These calculated values have been blurred a little, so none is exact

HfZrO4 (Pc), C(O)-Ga(Hf), atomically ordered alloy | approximate DFT-HSE06 (remark: some electrons of Ga_Hf(-3) may be the host's own; the host may rearrange around Ga_Hf(-3)) | pairing energy for Fermi energy at the conduction band edge (positive means attraction) 0.08 eV
4H-SiC, S(C)-Si(C) | approximate DFT-HSE06 | pairing energy for Fermi energy at the valence band edge (positive means attraction) 0.01 eV
theta-Al2O3, Hf(Al)-Si(Al) | approximate DFT-HSE06 | pairing energy for Hf(Al)^{-} + Si(Al)^{0} -> (Hf(Al)-Si(Al))^{-} (positive means attraction) 1.6 eV
rutile GeO2 (P42/mnm), Sb on Ge's site next to a vacancy of O | approximate DFT-HSE06 | pairing energy for Sb(Ge)^{+} + V(O)^{0} -> (Sb(Ge)-V(O))^{+} (positive means attraction) 1.44 eV
monoclinic HfO2, Ta(Hf)-H(i) | approximate DFT-HSE06 | pairing energy for Ta(Hf)^{0} + H(i)^{-} -> (Ta(Hf)-H(i))^{-} (positive means attraction) 0.57 eV
low quartz (SiO2), Sn(Si)-V(O) | approximate DFT-HSE06 (remark: the host may rearrange around Sn_Si–v_O(-2)) | pairing energy for Sn(Si)^{-} + V(O)^{-} -> (Sn(Si)-V(O))^{2-} (positive means attraction) 2.07 eV
wurtzite GaN (P63mc), S on N's site next to interstitial H | approximate DFT-HSE06 | pairing energy for S(N)^{+} + H(i)^{+} -> (S(N)-H(i))^{2+} (positive means attraction) -0.46 eV
beta-Ga2O3 (C2/m), Sn on Ga's site next to Zn on Ga's site | approximate DFT-HSE06 | pairing energy for Sn(Ga)^{+} + Zn(Ga)^{-} -> (Sn(Ga)-Zn(Ga))^{0} (positive means attraction) 0.38 eV
2H-WSe2, P(Se)-H(i) | approximate DFT-HSE06 | pairing energy for Fermi energy at the conduction band edge (positive means attraction) 1.28 eV
hafnon (HfSiO4), B(Si)-La(Hf) | approximate DFT-HSE06 | pairing energy for B(Si)^{-} + La(Hf)^{-} -> (B(Si)-La(Hf))^{2-} (positive means attraction) 0.11 eV
diamond cubic Si, S(Si)-Se(Si) | approximate DFT-HSE06 | pairing energy for Fermi energy at the conduction band edge (positive means attraction) 2.04 eV
wurtzite AlN (P6_3mc), Be(Al)-Zn(Al) | approximate DFT-HSE06 | pairing energy for Fermi energy at the valence band edge (positive means attraction) 0.16 eV